Surrogate-model predictions for possibly hypothetical materials (not calculations):

ML-HSE06 + spin-orbit coupling run on AlAs₀.₈₇₅P₀.₁₂₅/Al₀.₀₆₂₅Ga₀.₉₃₇₅As₀.₆₈₇₅P₀.₃₁₂₅ interface, coherently strained to (110)-oriented Cd₀.₄₃₇₅Mg₀.₅₆₂₅S₀.₉₃₇₅Se₀.₀₆₂₅ (remark: this method failed a lab check) finished: ΔE_v (AlAs₀.₈₇₅P₀.₁₂₅ relative to Al₀.₀₆₂₅Ga₀.₉₃₇₅As₀.₆₈₇₅P₀.₃₁₂₅) = -0.51 eV